Estimates, from a fitted model

ML-estimated static dielectric constant
LiH<sub>3</sub>Se<sub>2</sub>S<sub>6</sub>: 7.7
Ca5Zn2Ge4CO17: 11.9
LiCS: 6.7
Ba1.9Ce0.018NbO6.036Sr0.1Tb: 41.1
YbNd2IS4: 15.8
Sm<sub>2</sub>Zr<sub>3</sub>N<sub>6</sub>: 46.9
LiGeNO: 7.8
SmBa<sub>2</sub>Sb<sub>4</sub>P<sub>3</sub>O<sub>21</sub>: 9.9
V<sub>4</sub>SrLi<sub>2</sub>O<sub>12</sub>: 9.1
TcTeO4: 15.5
Ba<sub>2</sub>Tb<sub>0.5</sub>Lu<sub>0.5</sub>NbCe<sub>0.018</sub>O<sub>6.036</sub>: 41.1
Ba<sub>2</sub>Tb<sub>0.8</sub>Bi<sub>0.2</sub>NbCe<sub>0.018</sub>O<sub>6.04</sub>: 55
Ba3Al4Co3O12: 10.3
Cd<sub>2</sub>CaBa<sub>4</sub>As<sub>2</sub>S<sub>12</sub>: 12.2
TeSiS<sub>6</sub>Pb: 22.9
YSr<sub>4</sub>B<sub>3</sub>O<sub>10</sub>: 10.5